Machine-learning estimates, not calculations

Formula & Functional & Remark & Result \\
\hline
calcium(001)/niobium pentoxide (100) stack & ML-r2SCAN+rVV10 & this method failed a lab check: a work of adhesion's change between two substrates & work of separation (WoS) 2.65 J/m^2 \\
V(110) on NbO(110) (niobium monoxide structure) & ML-r2SCAN+rVV10 & this method has passed no lab check, and failed one on pairs that react & work of separation (WoS) 4.08 J/m^2 \\
P42/mnm MoO2(101) on I4/m Hf5Te4(110) & ML-r2SCAN+rVV10 & - & work of interfacial separation 1.69 J/m^2 \\
Pnma platinum monogermanide (001)/R-3m B$_{13}$C$_2$(01-15) interface & ML-r2SCAN+rVV10 & - & work of interfacial separation 2.28 J/m^2 \\
P6$_3$/mmc holmium(0001)/Pm-3m trinickel silicide (111) interface & ML-r2SCAN+rVV10 & - & work of interfacial separation 3.65 J/m^2 \\
P6$_3$/mmc ruthenium(0001)/P4/nmm lanthanum copper oxysulfide (102) interface & ML-r2SCAN+rVV10 & this method failed a lab check: work of separation & work of interfacial separation 1.68 J/m^2 \\
strontium(111)/lithium metasilicate (100) stack & ML-r2SCAN+rVV10 & this method failed a lab check: a work of adhesion's change between two substrates & work of separation (WoS) 0.42 J/m^2 \\
Cmcm Hf3AlN(010) on I4/mmm HfH2(101) & ML-r2SCAN+rVV10 & - & work of interfacial separation 3.11 J/m^2 \\
P63/mmc ScTe(10-11) on Im-3m Fe(100) & ML-r2SCAN+rVV10 & - & work of interfacial separation 3.22 J/m^2 \\
Pm-3m lanthanum tristannide (110)/Fd-3m carbon(110) interface & ML-r2SCAN+rVV10 & this method failed a lab check: work of separation & work of interfacial separation 2.65 J/m^2 \\
P-3m1 discandium carbide (0001)/I-42m copper cadmium germanium selenide (001) interface & ML-r2SCAN+rVV10 & this method failed a lab check: work of separation & work of interfacial separation 2.49 J/m^2 \\
Pm-3m HoTl(100)/Pnma Sr$_3$SiO(010) interface & ML-r2SCAN+rVV10 & this method failed a lab check: work of separation & work of interfacial separation 1.75 J/m^2 \\